Crystal	Symmetry	Theory	Result
SrZn3Y	Cmcm, orthorhombic	ML-r2SCAN	plasma frequency 3.5 eV
Pd36Fe13Ti2	Cmmm, orthorhombic	ML-r2SCAN	plasma frequency 3.6 eV
Ir3ZnY4	Pnnm, orthorhombic	ML-r2SCAN	plasma frequency 3.4 eV
Sc5Sb4Te	Pmma, orthorhombic	ML-r²SCAN+rVV10	plasma frequency 2.8 eV
InPt3Ag3	Cm, monoclinic	ML-r2SCAN	plasma energy in r2SCAN 5.7 eV
SrLaY13MgMo3	P4/mmm	ML-r2SCAN	plasma frequency 1.7 eV
WMo3Te4S4	P-6m2	ML-r²SCAN+rVV10	plasma frequency 0.5 eV
In2Mg2Si	C2/c, monoclinic	ML-r2SCAN	plasma frequency 5.7 eV
Mo3P	C2/m	ML-r²SCAN, from the Fermi surface	mean plasma frequency 3.6 eV
Ga5Ag5Sr2	P-4m2, tetragonal	ML-r2SCAN	plasma frequency 5.1 eV
Bi15GaY18La4Se24	Pmm2, orthorhombic	ML-r²SCAN+rVV10, from the Fermi surface	mean plasma frequency 3.3 eV
Al3Ga9O17F	P-1	ML-r2SCAN	plasma frequency 2.2 eV
Ti2HfAs	Cmcm, orthorhombic	ML-r2SCAN	plasma frequency 2.9 eV
Al5Au6Sr	Fddd, orthorhombic	ML-r2SCAN	plasma frequency 4.0 eV
Ag3S2	P-421m, tetragonal	ML-r2SCAN	plasma frequency 2.5 eV
WNi5Rh2	C2/m	ML-r2SCAN	plasma frequency 3.3 eV
Pd12Ga2Mn3ScY	P4/mmm, tetragonal	ML-r2SCAN	plasma frequency 3.4 eV
AlInPt2	Pmmm, orthorhombic	ML-r2SCAN	plasma frequency 6.9 eV
Zn3CuRh2	P4/mmm, tetragonal	ML-r2SCAN	plasma frequency 5.4 eV
Mn3Co5	Cmmm, orthorhombic	ML-r2SCAN	plasma frequency 4.2 eV
Ti6Hf2ScN11	P6/mmm, hexagonal	ML-r2SCAN	plasma frequency 2.6 eV
NiCu2Mg4	Cmcm, orthorhombic	ML-r2SCAN	plasma frequency 5.7 eV
Ga4AgSc5	P4/mmm, tetragonal	ML-r2SCAN	plasma frequency 3.1 eV
ScRhAl	P-6m2	ML-r2SCAN	plasma frequency 5.2 eV